* Zn8In7AlS16Cl8 (space group P2, No. 3): ML-HSE06 estimated band gap 2.88 eV
* Li2Sn2Te3 (lithium tin telluride) (space group R-3m, No. 166): ML-G0W0 with spin-orbit coupling estimated band gap 0.92 eV
* NaTlGeCl4 (space group P21/m): ML-HSE06 estimated band gap 4.20 eV
* W2Se3S3 (space group C2221): ML-GW (G₀W₀@r2SCAN) estimated band gap 1.78 eV
* Cs3TbSi3O8(OH)2 (space group Pnma, No. 62): ML-HSE06 (remark: 4f levels left out) estimated band gap 6.15 eV
* K2Si2H7 (space group R3): ML-HSE06 estimated band gap 3.47 eV
* Cu3Mo4O12 (copper molybdenum oxide) (space group Im-3, No. 204): ML-HSE06 estimated band gap 0.00 eV
* Rb2BO2(OH) (space group Pnma): ML-HSE06 estimated band gap 5.06 eV